Machine-learning estimates, not calculations

MoB<sub>2</sub>(10-11) [R-3m]/Pd(100) [Fm-3m] junction / ML-predicted r2SCAN+rVV10 / W<sub>sep</sub> 4.52 J/m²
RuAl(110) on Si-ended Mo3Si(110) (A15 structure) / ML-predicted r2SCAN+rVV10 (remark: this method has passed no lab check, and failed one on pairs that react) / W<sub>sep</sub> 4.17 J/m²
TbHg(100) [Pm-3m]/W(100) [Pm-3n] junction / ML-predicted r2SCAN+rVV10 / W<sub>sep</sub> 4.22 J/m²
R-3m BaTiF6(01-12) on Fm-3m SrF2(110) / ML-predicted r2SCAN+rVV10 / W<sub>sep</sub> 0.58 J/m²
Cmcm ZrTe5(010) on P6/mmm AlB2(0001) / ML-predicted r2SCAN+rVV10 / W<sub>sep</sub> 0.63 J/m²
Pm-3n Cr3Si(110) on Imma BaAg2(011) / ML-predicted r2SCAN+rVV10 / W<sub>sep</sub> 2.29 J/m²
Ba<sub>2</sub>ZnBi<sub>2</sub>(110) [Ibam]/PbS(111) [Fm-3m] junction / ML-predicted r2SCAN+rVV10 / W<sub>sep</sub> 0.7 J/m²
P63/mmc Ta2AlC(0001) on Pm-3m CuAu3(110) / ML-predicted r2SCAN+rVV10 / W<sub>sep</sub> 4.07 J/m²
R-3m KHoS2(10-14) on Fm-3m HgF2(110) / ML-predicted r2SCAN+rVV10 / W<sub>sep</sub> 1.42 J/m²
Cu<sub>6</sub>Sn<sub>5</sub>(001) [C2/c]/Si(100) [Fd-3m] junction / ML-predicted r2SCAN+rVV10 (remark: this method failed a lab check: work of separation) / W<sub>sep</sub> 2.04 J/m²
NdCd(100) [Pm-3m]/Mg(0001) [P6<sub>3</sub>/mmc] junction / ML-predicted r2SCAN+rVV10 / W<sub>sep</sub> 1.53 J/m²
matlockite-type LaOBr(001) covered by Hf(0001) / ML-predicted r2SCAN+rVV10 (remark: this method failed a lab check: a work of adhesion's change between two substrates) / W<sub>sep</sub> 0.62 J/m²